Values estimated by a neural network for possibly hypothetical materials (not calculations)

| crystal | symmetry | system | method | remark | result |
|---|---|---|---|---|---|
| ScCl2F | C2/c, #15 | - | ML-r2SCAN | - | hole effective mass mh* 2.48 m₀ |
| Ba2RuPdGa6 | R-3m, #166 | - | ML-r2SCAN | - | ΔHf -0.54 eV/atom |
| YSe on O-terminated diamond(110) | - | - | ML-r2SCAN | - | interfacial energy -3.45 J/m2 |
| Ca3PbO5 | Pnma, #62 | - | ML-r2SCAN | - | ΔHf -2.46 eV/atom |
| SrZnSn2O6 | P42/nmc, #137 | - | ML-HSE06 | - | estimated VBM–CBM gap 3.11 eV |
| a-GaTiON (28.4 at.% Ga, 12.2 at.% Ti, 44.6 at.% O and 14.9 at.% N) | - | - | ML-r2SCAN | a learned potential made the glass | low-frequency dielectric constant 16.7 |
| Rb3CaSb3S7 | P-1, #2 | - | ML-HSE06 | - | estimated VBM–CBM gap 2.66 eV |
| Mn in Al at 800 K | - | - | ML-r2SCAN | - | grain-boundary segregation free energy ΔG_seg -0.09 eV |
| Ni2SnGeP4 | I-4 | Al on Ge's site | ML-r²SCAN with HSE06 band edges | further charges may be stable | (+/0) level relative to the valence band maximum 0.03 eV |
| Zr8Pd11 (120) | Imm2, #44 | - | ML-r2SCAN | - | surface energy 1.74 J/m2 |
| Na3LaP2 | P-3m1, #164 | - | ML-r2SCAN | - | elastic shear modulus 30.5 GPa |
| amorphous phosphorus titanium silicon oxide (P0.47Ti0.35Si0.18O2.235) | - | - | ML-r²SCAN+rVV10 | a learned potential made the glass | formation energy -2.77 eV/atom |
| amorphous silicon aluminum scandium lanthanum oxide (Si0.63Al0.26Sc0.07La0.04O1.815) | - | - | ML-HSE06 | a learned potential made the glass | estimated Eg (with band tails) 5.70 eV |
| Sc3Ni2Pd | P4/mmm, #123 | neutral missing Ni atom (v_Ni), Ni-rich | ML-r2SCAN | - | energy of formation 1.13 eV |
| Nb3B2 | Cmmm, #65 | - | ML-r2SCAN | - | elastic shear modulus 171 GPa |
| C2/m NbSb2(001) contact to P31c Ge3N4(10-10) | - | - | ML-r²SCAN+rVV10 with HSE06 band edges | this method failed a lab check | Ec − EF at the interface 1.57 eV |
| amorphous Y-doped Al2O3 (10 cation % Y) | - | - | an ML model of a learned potential | - | volumetric mass density 3.22 g/cm³ |
| Sc4Mn4Si7 | I4/mmm, #139 | - | ML-r²SCAN, from the Fermi surface | - | average Drude plasma frequency 1.45 eV |
| LaGaO3/PbHfO3 on SrTiO3(001) | - | - | an ML model of a dielectric-dependent hybrid + SOC | this method failed a lab check | valence band step from PbHfO3 to LaGaO3 -0.91 eV |
| iridium sesquisulfide (Ir2S3) | R-3c, #167 | antisite S on the Ir sublattice (S_Ir) | ML-r²SCAN with HSE06 band edges | further charges may be stable | (0/-) level relative to the valence band maximum 1.10 eV |
| Ba7Fe(AsO3)6 | R-3, #148 | - | ML-HSE06 | - | estimated VBM–CBM gap 3.36 eV |
| FrNp2O6 | P-1 | - | ML-HSE06 | - | electronic dielectric constant 3.90 |
| Al0.8Ta0.2O1.03N0.44 gate dielectric on GaN | - | - | ML-r²SCAN with hybrid band edges | a learned potential made the glass; this method failed a lab check | conduction-edge offset (barrier for electrons) 1.67 eV |
| TaN(110)–single-layer WSSe (S side down) interface | - | - | ML-r²SCAN+rVV10 | - | unrelaxed W_sep 1.47 J/m2 |
| Sr2HgSn | Fm-3m, #225 | - | ML-r2SCAN | - | me* 0.146 m₀ |
| Cd2GeTiN4 | I-42m | (102) surface | ML-r2SCAN | - | ionization energy 4.95 eV |
| RaZr4(PO4)6 | R-3 | (0001) surface | ML-r2SCAN | - | surface energy 0.84 J/m2 |
| Al3Ir on amorphous Al2O3 | - | - | ML-r2SCAN | a learned potential made the glass | rigid work of separation 1.78 J/m2 |
| amorphous bismuth silicon zirconium oxide (Bi0.47Si0.41Zr0.12O1.765) | - | - | ML-r²SCAN+rVV10 | a learned potential made the glass | formation energy -2.36 eV/atom |
| AgHfO(AsO4) | C2/c, #15 | missing As atom (v_As) | ML-r²SCAN with HSE06 band edges | further charges may be stable | (+/0) level relative to the valence band maximum 0.84 eV |
| P4/mmm CoPt(100) contact to P63/m Sr3GaN3(0001) | - | - | ML-r²SCAN+rVV10 with HSE06 band edges | this method failed a lab check | Ec − EF at the interface -0.30 eV |
| In2CoNi2Ge2O10 | P-1 | - | ML-r²SCAN+U | without LO-TO splitting | highest optical phonon frequency at Γ 756 cm-1 |